Please note that all values here are machine-learned estimates of the indicated method's results, not actual calculations or measurements. Some random noise has been added.

The table lists the surrogate r2SCAN relaxed separation energy per unit area for the Pt(001)/RuO2(101) (rutile structure) stack with 9.6e14 S atoms per square centimetre between the layers (remark: not checked against measurements) as 0.04 J/m².
Within the surrogate r2SCAN approximation, the interfacial work of separation (both surfaces relaxed, impurity retained by the one that binds it more strongly) for the Pd(001)-on-tetragonal zirconia-type ZrO2(101) interface carrying Si at a dose of 5.5e14 cm^-2 (remark: not checked against measurements) takes the value 0.4 J/m².
The surrogate r2SCAN separation energy per unit area (after relaxation, impurity kept on the side that minimizes the energy) for Pd(111) on wurtzite-type ZnO(11-20) with a sheet density of 3.4e14 O atoms per cm² trapped beneath the film (remark: not checked against measurements) is 0.9 J/m².
The table lists the surrogate r2SCAN work of separation (relaxed separated slabs minus the joined interface, per unit area, with the impurity on its preferred side) for the Sn(100)-on-C49-type TiSi2(010) interface carrying 12.0 atoms/nm² of S (remark: not checked against measurements) as 0.3 J/m².
For the Ni(111)/ZrO2(001) (baddeleyite structure) junction incorporating C at 0.60 monolayer coverage (remark: not checked against measurements), the surrogate r2SCAN relaxed interfacial work of separation is 0.5 J/m².
The entry for NiAl(110) deposited over an amount of Mn equivalent to 1/4 ML on YOF(0001) (rhombohedral oxyfluoride structure) (remark: this method failed a lab check: a work of adhesion's change between two substrates) records the surrogate r2SCAN+rVV10 relaxed adhesion energy (work per area to split the interface, minimized over which surface keeps the impurity) as 0.95 J/m².
The surrogate r2SCAN+rVV10 value of the work of separation for Ru(0001) in contact with tugarinovite-type MoO2(100) across an interface containing Si at a dose of 1.1e15 cm^-2 (remark: this method has passed no lab check, and failed one on pairs that react) is 2.5 J/m².
The surrogate r2SCAN result for the interfacial work of separation (both surfaces relaxed, impurity retained by the one that binds it more strongly) of Tl(0001) on Si2N2O(110) (sinoite structure) with F impurities at 2.0e14 cm⁻² where the two meet (remark: not checked against measurements) is 0.9 J/m2.
At the surrogate r2SCAN+rVV10 level, the relaxed work of separation (impurity left on the energetically preferred surface) for the Ta(110)-on-N-ended Ta2N(11-21) (ε-Fe2N structure) interface carrying 3.9 Mn atoms per square nanometre (remark: this method has passed no lab check, and failed one on pairs that react) is 4.06 J/m².
Surrogate r2SCAN+rVV10 puts the relaxed work of separation (cost per unit area of detaching the film, with the impurity on the more favourable face) for the TiAl(101)/YF3(010) (β-YF3 structure) interface after the addition of F at a dose of 9.0e14 cm^-2 (remark: this method failed a lab check: a work of adhesion's change between two substrates) at about 0.24 J/m².
Within surrogate r2SCAN+rVV10, the interfacial work of separation (both surfaces relaxed, impurity retained by the one that binds it more strongly) for the NiAl(110)/WSi-ended W5Si3-type W5Si3(110) stack with 1.3e15 atoms/cm² of S between the layers (remark: this method has passed no lab check, and failed one on pairs that react) comes to about 2.11 J/m².
Within surrogate r2SCAN+rVV10, the work of separation (relaxed separated slabs minus the joined interface, per unit area, with the impurity on its preferred side) for a film of Ca(111) on rock salt-type TiN(110) with 0.62 ML of H at the interface (remark: this method has passed no lab check, and failed one on pairs that react) comes to 3.0 J/m2.
The table lists the surrogate r2SCAN+rVV10 work of adhesion (energy per area to part the interface into relaxed surfaces, leaving the impurity where the energy is lower) for Bi(0001) on ruthenium diboride-type OsB2(110) with a sheet density of 9.0e14 S atoms per cm² between them (remark: this method has passed no lab check, and failed one on pairs that react) as about 0.5 J/m².
The value we adopt for the surrogate r2SCAN+rVV10 impurity-modified work of separation of Au(111) on TiO2-ended cubic perovskite-type SrTiO3(001) with 9.9 F atoms per square nanometre trapped beneath the film (remark: this method failed a lab check: a work of adhesion's change between two substrates) is about 1.71 J/m².
[surrogate r2SCAN] The relaxed separation work for an overlayer of Pt(001) on thortveitite-type Y2Si2O7(110) with an amount of O equivalent to 1.10 ML at the buried interface (remark: not checked against measurements) is about 0.4 J/m².
For a system consisting of Mo2C(111) (ζ-Fe2N structure) covered first with 0.33 ML of Zr and then with NiAl(110) (remark: not checked against measurements), the surrogate r2SCAN relaxed adhesion energy (work per area to split the interface, minimized over which surface keeps the impurity) is about 2.5 J/m2.
The relaxed work of separation that surrogate r2SCAN assigns to an interface holding O at an areal density of 12.3 nm^-2 between Ni(111) and KTaO3(110) (cubic perovskite structure) (remark: not checked against measurements) is 0.7 J/m².
